Estimated by a model fitted to DFT

[ML-estimated HSE06] HfSiO4 (space group I41/amd), Re on Si's site next to Y on Hf's site (remark: shallow levels aren't counted): (-4/-3) transition level below the conduction band = 0.23 eV
[surrogate HSE06] baddeleyite (ZrO2), titanium at the zirconium position next to tungsten at the zirconium position (Ti(Zr)–W(Zr)) (remark: shallow levels aren't counted): (-2/-1) double acceptor level below the conduction band = 0.28 eV
[estimated HSE06] zinc-blende ZnS (space group F-43m), nitrogen at the sulfur position next to a sulfur vacancy (N(S)–V(S)) (remark: shallow levels aren't counted): (-1/+1) transition level below the conduction band = 1.38 eV
[surrogate HSE06] α-Al2O3 (space group R-3c), N on O's site next to Nb on Al's site (remark: shallow levels aren't counted): (+1/+2) double donor level below the conduction band = 7.06 eV
[surrogate HSE06] C (space group Fd-3m), F on C's site next to O on C's site (remark: shallow levels aren't counted): (-2/-1) double acceptor level below the conduction band = 0.28 eV
[ML-estimated HSE06] monoclinic HfO2, hafnium self-interstitial next to the oxygen self-interstitial (Hf(i)–O(i)) (remark: shallow levels aren't counted): (0/+1) donor level below the conduction band = 1.38 eV
[estimated HSE06] InGaZnO4 (indium gallium zinc oxide) (space group P2/m), arsenic at the oxygen position next to an interstitial iron atom (As(O)–Fe(i)), ordered mixed crystal (remark: shallow levels aren't counted): (0/+1) donor level below the conduction band = 0.69 eV
[estimated HSE06] wurtzite GaN (space group P63mc), As on Ga's site next to interstitial Ga (remark: shallow levels aren't counted): (+3/+5) transition level below the conduction band = 2.6 eV
[estimated HSE06] rock-salt MgO, scandium at the magnesium position next to selenium at the oxygen position (Sc(Mg)–Se(O)) (remark: shallow levels aren't counted): (+2/+3) triple donor level below the conduction band = 6.22 eV
[ML-estimated HSE06] HfZrO4 (hafnium zirconium oxide) (space group Pc), lanthanum at the zirconium position next to a zirconium vacancy (La(Zr)–V(Zr)), ordered mixed crystal (remark: shallow levels aren't counted): (-2/-1) double acceptor level below the conduction band = 3.74 eV
[ML-HSE06] rutile GeO2, arsenic at the oxygen position next to selenium at the oxygen position (As(O)–Se(O)) (remark: shallow levels aren't counted): (0/+1) donor level below the conduction band = 1.68 eV
[estimated HSE06] wurtzite ZnO (space group P63mc), Cl on O's site next to interstitial Mn (remark: shallow levels aren't counted): (+2/+3) triple donor level below the conduction band = 1.49 eV
[surrogate HSE06] molybdenite (MoS2) (space group P63/mmc), nitrogen at the sulfur position next to zirconium at the molybdenum position (N(S)–Zr(Mo)) (remark: shallow levels aren't counted): (-2/-1) double acceptor level below the conduction band = 1 eV
[surrogate HSE06] hexagonal La2O3 (space group P-3m1), C on La's site next to a vacancy of La (remark: shallow levels aren't counted): (-2/0) transition level below the conduction band = 3.82 eV
[ML-predicted HSE06] diamond cubic Si (space group Fd-3m), Cr on Si's site next to Sb on Si's site (remark: shallow levels aren't counted): (+1/+2) double donor level below the conduction band = 1.13 eV
[ML-estimated HSE06] zinc-blende SiGe, sodium at the germanium position next to an interstitial cobalt atom (Na(Ge)–Co(i)), ordered mixed crystal (remark: shallow levels aren't counted): (-1/0) acceptor level below the conduction band = 0.58 eV